These calculated values have been blurred a little, so none is exact

zircon-type HfSiO4, substitutional P on the Si sublattice beside P on the Si site by approximate HSE06 => 0/-2 ionization level above the VBM 6.43 eV
β-Si3N4, magnesium in place of one silicon atom paired with a nitrogen vacancy by approximate HSE06 => binding energy associated with Mg_Si(-2) + v_N(+1) → Mg_Si–v_N(-1) 2.88 eV
monoclinic HfO2, first-neighbour pair formed by Al occupying one Hf site and the Zr-on-Hf substitution by approximate HSE06 (remark: the host may rearrange around Al_Hf–Zr_Hf(+1); the host may rearrange around Al_Hf(+1)) => binding energy (positive if they attract) (Al_Hf(+1) + Zr_Hf(0) → Al_Hf–Zr_Hf(+1)) 0.19 eV
diamond cubic Si [Fd-3m], substitutional Ge on the Si site as a nearest neighbour of Se occupying one Si site by approximate HSE06 => defect-pair binding energy for Ge_Si(0) + Se_Si(+1) → Ge_Si–Se_Si(+1) 0.02 eV
β-Ga2O3, complex of substitutional S on the O site and Hf on the Ga sublattice at nearest-neighbour separation by approximate HSE06 => binding energy (positive if they attract) (Fermi level at the conduction band's bottom) -0.43 eV
4H-SiC [P63mc], Al on Si's site next to interstitial F by approximate HSE06 (remark: at or just beyond a band edge in HSE06) => location of ε(+1/0) above the valence band edge -0.31 eV
monoclinic ZrO2, complex of Nb substituting for Zr and Ca substituting for Zr at nearest-neighbour separation by approximate HSE06 => binding energy (positive if they attract) (Ca_Zr(-2) + Nb_Zr(+1) → Ca_Zr–Nb_Zr(-1)) 0.68 eV
Hf0.5Zr0.5O2 in hafnia's polar orthorhombic form, with Hf and Zr in alternate (001) planes, nearest-neighbor pair of Ta replacing a Hf atom and Mg replacing a Hf atom by approximate HSE06 (remark: the host may rearrange around Mg_Hf(0)) => binding energy in the neutral charge state 4.26 eV
sapphire (Al2O3), Ge_Al-Ge_Al pair by approximate HSE06 => charge-conserving binding energy for Ge_Al(+1) + Ge_Al(+1) → Ge_Al–Ge_Al(+2) -0.69 eV
wurtzite GaN, Zn replacing a Ga atom paired with a Ga vacancy by approximate HSE06 (remark: Zn_Ga–v_Ga(0) can rearrange into a lower defect; the host may rearrange around Zn_Ga–v_Ga(0); Zn_Ga–v_Ga can rearrange into a lower defect) => distance of the 0/-1 level below the conduction band 1.67 eV
wurtzite AlN, B occupying one Al site and substitutional Sc on the Al site on neighbouring sites by approximate HSE06 => Fermi-level-dependent binding energy at the valence band's top 0.17 eV
hexagonal BN, B on N's site next to a vacancy of N by approximate HSE06 (remark: B_N–v_N(-1) has rearranged away from the named sites) => binding energy (attraction positive) for B_N(-1) + v_N(0) → B_N–v_N(-1) 2.2 eV
quartz (SiO2) [P3221], N_O-Li_i pair by approximate HSE06 => reaction energy gain for N_O(0) + Li_i(+1) → N_O–Li_i(+1) 0 eV
zinc-blende GaAs, nearest-neighbour configuration of S on the As sublattice and Cu at a site normally held by Ga by approximate HSE06 => charge-conserving binding energy for Cu_Ga(-1) + S_As(+1) → Cu_Ga–S_As(0) 0.9 eV
zinc-blende ZnTe, N on the Te sublattice and Al occupying one Zn site side by side by approximate HSE06 => binding energy (positive if they attract) (Al_Zn(+1) + N_Te(-1) → Al_Zn–N_Te(0)) 1 eV
ZrN [Fm-3m], vacancy-assisted C on N sites (with V_N), rock-salt by approximate r2SCAN => long-range migration barrier (in all three dimensions) 4.54 eV
cubic Y2O3 [Ia-3], Al on the Y sublattice paired with Al on the Y sublattice at nearest-neighbour distance by approximate HSE06 (remark: the host may rearrange around Al_Y–Al_Y(+2)) => complex binding energy with E_F at the host's own trapped hole's level -0.3 eV
AlAs [F-43m], Sb migration by the interstitial mechanism, zinc-blende, charge -1 by approximate HSE06 (remark: In r2SCAN a form with the displaced host atom further from the guest, or the host further rearranged, lies up to 0.6 eV below the lowest compact form) => migration barrier (in all three dimensions) 0.74 eV